Surrogate-model predictions

Pb3O4(100) [Pbam] on top of SrCN2(01-12) [R-3m] by ML-estimated r2SCAN+rVV10 => work of separation 0.7 J m⁻²
TaB(010) [Cmcm] on top of Pb2OClF(111) [Cmme] by ML-estimated r2SCAN+rVV10 (remark: this method failed a lab check: work of separation) => work of separation 2.31 J m⁻²
P63/mmc SrCuAs(10-10) on R-3m Ca2PI(10-14) by ML-estimated r2SCAN+rVV10 => work of separation 1 J m⁻²
LaCd(110) [Pm-3m] on top of Pt(111) [Fm-3m] by ML-estimated r2SCAN+rVV10 => work of separation 4.03 J m⁻²
MoB2(10-14) [R-3m] on top of MoSe2(0001) [P63/mmc] by ML-estimated r2SCAN+rVV10 (remark: this method failed a lab check: work of separation) => work of separation 0.74 J m⁻²
AgScSe2(10-10) [P-3m1] on top of K2O(111) [Fm-3m] by ML-estimated r2SCAN+rVV10 => work of separation 0.42 J m⁻²
HoRh(100) [Pm-3m] on top of CdCN2(01-12) [R-3m] by ML-estimated r2SCAN+rVV10 (remark: this method failed a lab check: work of separation) => work of separation 1.94 J m⁻²
PtCoO2(0001) [R-3m] on top of TiGe2(010) [Fddd] by ML-estimated r2SCAN+rVV10 => work of separation 5.32 J m⁻²
Ir(100) [Fm-3m] on top of W(100) [Im-3m] by ML-estimated r2SCAN+rVV10 => work of separation 6.64 J m⁻²
GdVO4(110) [I41/amd] on top of Ba2BiSbO6(10-11) [R-3] by ML-estimated r2SCAN+rVV10 => work of separation 0.94 J m⁻²
P4/mmm Ba2Nb5O9(001) on P4/nmm Ta2Se(001) by ML-estimated r2SCAN+rVV10 => work of separation 0.79 J m⁻²
interface between Zr(0001) and Ta2O5(111) by ML-estimated r2SCAN+rVV10 (remark: this method failed a lab check: a work of adhesion's change between two substrates) => work of separation 2.64 J m⁻²
Pm-3m HfIr3(111) on Im-3m Na(110) by ML-estimated r2SCAN+rVV10 => work of separation 1.65 J m⁻²
Ni3S2(10-11) [R32] on top of Al(110) [Fm-3m] by ML-estimated r2SCAN+rVV10 => work of separation 1.91 J m⁻²
Ti8Se3(001) [C2/m] on top of Rh2P(110) [Fm-3m] by ML-estimated r2SCAN+rVV10 => work of separation 3.29 J m⁻²
HfO2(101) [P42/nmc] on top of K3Bi(0001) [P63/mmc] by ML-estimated r2SCAN+rVV10 => work of separation 0.66 J m⁻²
SrAg5(11-21) [P6/mmm] on top of GdTaO4(001) [P2/c] by ML-estimated r2SCAN+rVV10 (remark: this method failed a lab check: work of separation) => work of separation 1.07 J m⁻²
Cu3Au(110) [Pm-3m] on top of Rh2O3(100) [Pbcn] by ML-estimated r2SCAN+rVV10 (remark: this method failed a lab check: work of separation) => work of separation 2.26 J m⁻²
PtIn2(111) [Fm-3m] on top of In(101) [I4/mmm] by ML-estimated r2SCAN+rVV10 => work of separation 1.26 J m⁻²
SmRh(110) [Pm-3m] on top of CdS(110) [F-43m] by ML-estimated r2SCAN+rVV10 (remark: this method failed a lab check: work of separation) => work of separation 1.74 J m⁻²
YSi2(001) [I41/amd] on top of NaRhO2(10-14) [R-3m] by ML-estimated r2SCAN+rVV10 (remark: this method failed a lab check: work of separation) => work of separation 1.92 J m⁻²
VRh3(100) [Pm-3m] on top of SrTl(100) [Pm-3m] by ML-estimated r2SCAN+rVV10 => work of separation 2.95 J m⁻²
Ti6O(0001) [P-31c] on top of CaCO3(0001) [R-3c] by ML-estimated r2SCAN+rVV10 (remark: this method failed a lab check: work of separation) => work of separation 1.69 J m⁻²
BeS(110) [F-43m] on top of LiCoO2(0001) [R-3m] by ML-estimated r2SCAN+rVV10 => work of separation 0.52 J m⁻²
P4/mbm V3B2(110) on P4/nmm BaHfN2(001) by ML-estimated r2SCAN+rVV10 (remark: this method failed a lab check: work of separation) => work of separation 1.84 J m⁻²
V2C(111) [Pbcn] on top of FePt(101) [P4/mmm] by ML-estimated r2SCAN+rVV10 => work of separation 3.84 J m⁻²
ZnSnAs2(110) [I-42d] on top of KZnF3(110) [Pm-3m] by ML-estimated r2SCAN+rVV10 => work of separation 0.72 J m⁻²
Ta2C(0001) [P-3m1] on top of LaRh(010) [Cmcm] by ML-estimated r2SCAN+rVV10 => work of separation 2.94 J m⁻²
Pm-3n Nb3Pt(110) on P63/mcm Ti5Si3(10-10) by ML-estimated r2SCAN+rVV10 => work of separation 5.36 J m⁻²
interface between Ni(001) and MgWO4(−111) by ML-estimated r2SCAN+rVV10 (remark: this method failed a lab check: a work of adhesion's change between two substrates) => work of separation 1.34 J m⁻²
BiOCl(001) [P4/nmm] on top of Ge(110) [Fd-3m] by ML-estimated r2SCAN+rVV10 => work of separation 0.28 J m⁻²
P63/mmc Tl(10-10) on Fm-3m Al(110) by ML-estimated r2SCAN+rVV10 => work of separation 1.04 J m⁻²